# ML estimates (not calculations)

ML-r²SCAN gives amorphous aluminum tantalum bismuth oxide (Ta/(Al+Ta+Bi) = 0.15, Bi/(Al+Ta+Bi) = 0.14) (remark: a learned potential made the glass) a static relative permittivity of 12. ML-r²SCAN predicts that amorphous Si58B23Li19 oxide (remark: a learned potential made the glass) has a static relative permittivity of 4.6. ML-r²SCAN gives amorphous hafnium aluminum silicon oxide (Al/(Hf+Al+Si) = 0.34, Si/(Hf+Al+Si) = 0.14) (remark: a learned potential made the glass) a static relative permittivity of 13. ML-r²SCAN gives amorphous HfSiON (28 at.% Hf, 7.9 at.% Si, 48.7 at.% O and 15.4 at.% N) (remark: a learned potential made the glass) a static relative permittivity of 18. ML-r²SCAN gives amorphous silicon niobium boron oxide (Nb/(Si+Nb+B) = 0.27, B/(Si+Nb+B) = 0.08) (remark: a learned potential made the glass) a static relative permittivity of 6.1. ML-r²SCAN predicts that amorphous Si56Ge31Al13 oxide (remark: a learned potential made the glass) has a static relative permittivity of 4.6. ML-r²SCAN gives amorphous zinc germanium indium oxide (Ge/(Zn+Ge+In) = 0.37, In/(Zn+Ge+In) = 0.18) (remark: a learned potential made the glass) a static relative permittivity of 12. ML-r²SCAN gives amorphous gallium tin zinc silicon oxide (Sn/(Ga+Sn+Zn+Si) = 0.32, Zn/(Ga+Sn+Zn+Si) = 0.2, Si/(Ga+Sn+Zn+Si) = 0.16) (remark: a learned potential made the glass) a static relative permittivity of 12.